| Formula | Space group | System | Functional | Remark | Result |
|---|---|---|---|---|---|
| vanadium chromium silicide V4CrSi3 | I4/mcm | (110) surface | ML-r2SCAN | - | surface formation energy 2.47 J/m² |
| Ba2OTe | P4/nmm | K on Ba's site, in the growth that favours it most | ML-r2SCAN+rVV10 with HSE06 band edges | further charges may be stable | formation energy (E_F = E_g/2) 0.24 eV |
| BaBi3O4SeI | Pm | - | ML-r2SCAN | - | directionally averaged lattice thermal conductivity κ_l at 300 K for a monoisotopic composition (Peierls–Boltzmann equation, r2SCAN) 1.62 W/m·K |
| ThFSBr | R3m | - | ML-r2SCAN+rVV10 | - | effective mass of a hole (m*_h) 1.73 m_0 |
| 1T-TaSe2–1L-WSi2N4 interface | - | - | ML-r2SCAN+rVV10 | - | unrelaxed W_sep 0.31 J/m² |
| TiNi2Ga on BAs(001) | - | - | ML-r2SCAN | - | interface energy E_int 0.88 J/m² |
| YOs4Ga intermetallic | P6/mmm | - | ML-r2SCAN | - | G-modulus 68 GPa |
| V2AsTe3I | P3m1 | - | ML-r2SCAN and r2SCAN+rVV10 | - | static k value 19.6 |